InGaAs (81.25% In)/InAsP (62.5% P) heterostructure, strained to In0.375Al0.625As (001) by ML-HSE06 + SOC => predicted band gap of In0.8125Ga0.1875As 0.424 eV
CdS0.8125Se0.1875/MgSe0.9375Te0.0625 on InAs(001) by ML-HSE06 + SOC => predicted band gap of CdS0.8125Se0.1875 1.74 eV
GaAs0.9375P0.0625/GaAs on In0.0625Al0.9375P(001) by ML-HSE06 + SOC => predicted band gap of GaAs0.9375P0.0625 1.52 eV
MgTe/CdZnSe (25% Cd) heterostructure, strained to InP (001) by ML-HSE06 + SOC => predicted band gap of MgTe 2.00 eV
In0.1875Al0.3125Ga0.5N/InGaN (18.75% In) heterostructure, strained to GaN (10−10) by ML-HSE06 + SOC => predicted band gap of In0.1875Al0.3125Ga0.5N 3.14 eV
InGaSb (6.25% In)/CdSSe (18.75% Se) heterostructure, strained to InP (110) by ML-HSE06 + SOC => predicted band gap of In0.0625Ga0.9375Sb 0.472 eV
In0.375Al0.0625Ga0.5625P/AlAs on GaAs(001) by ML-HSE06 + SOC => predicted band gap of In0.375Al0.0625Ga0.5625P 2.05 eV
In0.0625Al0.625Ga0.3125As/Al0.5Ga0.5As0.8125Sb0.1875 heterostructure, strained to GaP (001) by ML-HSE06 + SOC => predicted band gap of In0.0625Al0.625Ga0.3125As 1.49 eV
In0.3125Al0.6875As0.625P0.375/ZnSTe (43.75% Te) heterostructure, strained to GaAs (001) by ML-HSE06 + SOC => predicted band gap of In0.3125Al0.6875As0.625P0.375 1.93 eV
In0.75Al0.25P/In0.25Al0.25Ga0.5As on GaAs(110) by ML-HSE06 + SOC => predicted band gap of In0.75Al0.25P 1.90 eV
CdSTe (12.5% Te)/InAs heterostructure, strained to GaSb (001) by ML-HSE06 + SOC => predicted band gap of CdS0.875Te0.125 1.52 eV
InAlAs (56.25% In)/InGaP (43.75% In) heterostructure, strained to InP (001) by ML-HSE06 + SOC => predicted band gap of In0.5625Al0.4375As 1.30 eV
AlAsSb (6.25% Sb)/GaAsP (81.25% P) heterostructure, strained to GaAs (110) by ML-HSE06 + SOC => predicted band gap of AlAs0.9375Sb0.0625 1.75 eV
GaSb/InAlAs (93.75% In) heterostructure, strained to InP (001) by ML-HSE06 + SOC => predicted band gap of GaSb 0.65 eV
In0.0625Ga0.9375As0.6875P0.3125/In0.5Al0.25Ga0.25P on InP(001) by ML-HSE06 + SOC => predicted band gap of In0.0625Ga0.9375As0.6875P0.3125 0.77 eV
In0.3125Ga0.6875As0.625P0.375/ZnSSe (75% Se) heterostructure, strained to GaAs0.9375Sb0.0625 (001) by ML-HSE06 + SOC => predicted band gap of In0.3125Ga0.6875As0.625P0.375 1.29 eV